ML-DFT (r2SCAN) gives Ni3Pt on amorphous ZrO2 (remark: a learned potential made the glass; this method failed a lab check) an effective gate work function φ_m,eff of 4.6 eV. ML-DFT (r2SCAN) gives Ti₃Pd on an a-HfO₂ substrate (remark: a learned potential made the glass; this method failed a lab check) an effective gate work function φ_m,eff of 3.6 eV. ML-DFT (r2SCAN) gives AgRu on an a-SiO₂ substrate (remark: a learned potential made the glass; this method failed a lab check) an effective gate work function φ_m,eff of 3.9 eV. ML-DFT (r2SCAN) gives crystalline Au₃Ni on an a-HfSiO₄ substrate, with 2 interfacial O atoms per nm² (remark: a learned potential made the glass; this method failed a lab check) an effective gate work function φ_m,eff of 5.9 eV.